Neither calculated nor measured, every value below is a machine-learned model's estimate of what the named method would find. Some random noise has been added.

Based on ML-predicted r2SCAN, the best-site segregation energy for a substitutional Sb atom at the buried interface of Zr3Au (relaxed from COD 1510331)-covered Si(110) (remark: an idealized interface) is estimated at -0.8 eV.
In the case of an extra Zn atom between lattice sites at the junction of ZrSi2 and SiGe(001) (remark: an idealized interface), the interfacial segregation energy (energy at the preferred interface site, taking the semiconductor interior as zero) from ML-predicted r2SCAN is -1.9 eV.
In the ML-predicted r2SCAN description of an extra Ti atom between lattice sites located at the Si(110)/PdSi boundary (remark: an idealized interface), the bulk-to-interface transfer energy (dopant energy at the best interface site minus that in the semiconductor) is -1.4 eV.
The entry for interstitial W where Mo3Si meets Ge(001) (remark: an idealized interface) records the ML-predicted r2SCAN minimum segregation energy (interface minus semiconductor interior, at the most favourable site) as -3.4 eV.
Q: What is the ML-predicted r2SCAN segregation energy per atom (most stable interface position minus a position inside the semiconductor) for substitutional Se on the Si site at the SiGe(110) face beneath a layer of SrSi (remark: an idealized interface)? A: about -2.8 eV.
With ML-predicted r2SCAN, the best-site segregation energy (interface minus semiconductor interior) for an interstitial Li atom located at the Si(001)/Y2C (relaxed from COD 1531888) boundary (remark: an idealized interface) is -0.6 eV.
The short answer is that the ML-predicted r2SCAN segregation energy (negative when the best interface site is more stable than a site inside the semiconductor) for the Ca5Ge3/Si(110) interface with an interstitial Ag atom (remark: an idealized interface) is -2.06 eV.
At the ML-predicted r2SCAN level, the segregation energy (best interface site versus semiconductor bulk, negative values favour pile-up) for an interstitial Pd atom at an interface site in the amorphous Al2Ti2O7/Si(001) stack (remark: an idealized interface; a learned potential made the glass) is -0.6 eV.
